Estimated by a model fitted to DFT

Formula	Symmetry	Case	Method	Remark	Result
wurtzite AlN	P63mc	As atom occupying a N site next to Si in place of one N atom	ML-HSE06	-	binding energy, neutral complex from neutral partners 0.59 eV
ceria (CeO2)	-	Sn substituting for Ce paired with substitutional C on the Ce site at nearest-neighbour distance	estimated HSE06	shallow levels aren't counted	energy of the +4/+3 transition below the conduction band bottom 3.18 eV
C	-	interstitial Cd atoms in the +2 charge state, diamond-cubic	ML-predicted r2SCAN	-	activation energy for migration 2.9 eV
bixbyite Y2O3	-	nearest-neighbor pair of a Li_Y substitution and Ca substituting for Y	estimated HSE06	shallow levels aren't counted	-1/-2 thermodynamic level (from VBM) 1.68 eV
GaP	-	Sb_int, q = -1, zinc-blende	surrogate r2SCAN	-	migration enthalpy 0.88 eV
α-quartz SiO2	P3221	interstitial Li next to interstitial N	ML-estimated HSE06	shallow levels aren't counted	thermodynamic charge transition level (+3/+2) from the valence band 0.2 eV
ZB GaAs	-	1NN complex of Be occupying one Ga site with Zr on the Ga sublattice	ML-HSE06	-	E_B (neutral) 1.66 eV
Hf0.5Zr0.5O2 in hafnia's polar orthorhombic form, with Hf and Zr in alternate (001) planes	-	nearest-neighbor pair of substitutional F on the O sublattice and substitutional Ca on the Zr sublattice	ML-predicted HSE06	-	energy gain upon Ca_Zr(-2) + F_O(-1) → Ca_Zr–F_O(-3) 0.3 eV